Machine-learning estimates, not calculations

With estimated r2SCAN, we obtain for the Ba_Hf-V_Hf pair [-6] in polar orthorhombic HfO2 a long-range migration barrier of 3.01 eV.
Calculations on Si on C's site next to Zn on C's site in 4H-SiC with estimated HSE06 yield a stabilization energy of the pair in Si_C(0) + Zn_C(+1) → Si_C–Zn_C(+1) of 0.95 eV.